Predictions of a model fitted to DFT for materials that may not exist (not first-principles results):

With ML-r²SCAN, we obtain for Ge1 Pb1 Rh1 Sn2 (I4mm) a plasma frequency of 4.17 eV.
With ML-r²SCAN, we obtain for Au4 Mg3 Zn2 (C2/m) a plasma frequency of 7.08 eV.